Estimates, from a fitted model

For each compound: ML-estimated Debye characteristic temperature [K]; ML-estimated thermal conductivity k [W m⁻¹ K⁻¹]; ML-estimated compression modulus [GPa]; ML-estimated heat of formation [eV/atom]; ML-estimated highest Γ-point phonon frequency [wavenumbers]
PtPdSn3, 207, 29.8, 110, -0.51, 180
IrIn2.7Sn0.3 [P42/mnm, tetragonal], 237, 6.3, 102, -0.30, 200
Ti5Sn3B, 410, 5.9, 129, -0.58, 540
SrCuO, 334, 2.62, 77, -1.69, 440
TbB5.92N0.08, 648, 40.1, 170, -0.46, 1300
KMg0.2Ca0.8Bi, 188, 1.22, 24.7, -0.75, 230
LuCoAsO, 299, 7.8, 120, -1.85, 530
As2Ba2Na [I4/mmm, tetragonal], 199, 1.10, 33.8, -1.08, 200
H24CoC17O14 [C2/c, monoclinic], 318, 2.48, 12.9, -0.56, 3400
ScAgTe2 [R3m, rhombohedral], 174, 0.96, 45.5, -0.92, 210
Ce2Si5Pt3, 319, 2.81, 144, -1.00, 410
ZrPtAs, 265, 4.98, 166, -1.06, 260
HfFeSb [P-62m, hexagonal], 286, 5.8, 130, -0.50, 250
ZrCa3 [Pm-3m, cubic], 230, 30.0, 24.8, 0.05, 180
Re0.7Mo0.3, 357, 19.4, 337, 0.03, 220
Sn0.48In0.52Te, 170, 0.71, 32.6, -0.34, 130
Sr3MnNiO6, 430, 1.84, 133, -2.53, 630
As2NbPt2, 241, 6.3, 175, -0.54, 270
KBe2InS4 [F-43m], 324, 3.38, 48.2, -1.14, 560
Sr0.7Ca0.3PPd3, 232, 15.7, 111, -0.85, 330
ZrOs4As12 [Im-3, cubic], 364, 3.73, 155, -0.38, 310
InMo3, 410, 29.3, 209, 0.04, 270
Ta0.9Sc0.1Al3, 520, 14.0, 128, -0.32, 370
Ca0.8Eu0.2PtAs, 227, 7.6, 90, -1.06, 250
YSnSbO, 219, 5.5, 63, -1.71, 430
Ba0.88Sr0.12Pb3, 130, 9.1, 34.1, -0.47, 130
GdCaSbO, 267, 2.33, 67, -2.33, 410
Co0.05Mn0.95O, 499, 5.8, 148, -1.97, 370
ZrP1.73S0.27, 477, 7.3, 140, -1.20, 430
Sc3C, 418, 8.6, 78, -0.53, 460
LuCo0.4Ni1.6, 262, 15.6, 126, -0.43, 270